| Crystal | Space group | Case | Functional | Remark | Result |
|---|---|---|---|---|---|
| wolframite-structured indium tantalate (−111) covered by CuPd(110) | - | - | ML-r2SCAN+rVV10 with HSE06 band edges | - | electron barrier 2.3 eV |
| AlZr4Si4 | C2/m | - | ML-DFT-r2SCAN | - | resistivity at 300 K 29 μΩ cm |
| SrLa5In6 | Immm | - | ML-DFT-r2SCAN | - | shear modulus 20 GPa |
| Lu3B | P2_1/m | (12-1) surface plane | ML-RPBE | - | adsorption energy of H by RPBE -1.0 eV |
| 3C-SiC(110)/TaSn2 interface | - | - | ML-r2SCAN with HSE06 band edges | this method failed a lab check | electron barrier 0.5 eV |
| silver(100)/ML tin disulfide contact | - | - | ML-r2SCAN+rVV10 with HSE06 band edges | this method failed a lab check | electron barrier 0.1 eV |
| BiGa4In2 | P2/m | (001) surface plane | ML-DFT-r2SCAN | - | work function 4.1 eV |
| ZnY | Pm-3m | (110) surface plane | ML-RPBE | - | adsorption energy of N by RPBE -1.4 eV |
| Sc2VAuN | P4/mmm | (102) surface | ML-DFT-r2SCAN | - | work function 3.2 eV |
| Al2CaO4 | P2_1/c | Si dopant on an Al site | ML-DFT-HSE06 | further charges may be stable | transition level above valence band (+1/0) 6.1 eV |
| layered Cs3Sb2I9 | - | - | ML-r2SCAN and r2SCAN+rVV10 | - | static dielectric constant 13 |
| a-AlNbO4/4H-SiC stack | - | - | ML-r2SCAN with hybrid band edges | a learned potential made the glass; this method failed a lab check | electron barrier 0.0 eV |